Au4Fe3MnLa8N4 (P4/mmm, no. 123), (103) face; ML-DFT (r2SCAN); surface energy: 1.05 J/m2
Sr-Co-Al compound SrCoAl2 (Cmcm, no. 63), (010) face; ML-DFT (r2SCAN); surface energy: 0.74 J/m2
Ta2VB3O12 (I41/amd), (110) surface; ML-DFT (r2SCAN); surface energy: 0.91 J/m2
MgRh2O4 (Fd-3m), (111) surface; ML-r2SCAN+rVV10; surface energy: 2.12 J/m2